At the ML-r2SCAN level, a (40-1)-oriented surface of K2Ca2ZnGeAs4 in C2/m shows an ionization potential (IP) of 3.0 eV.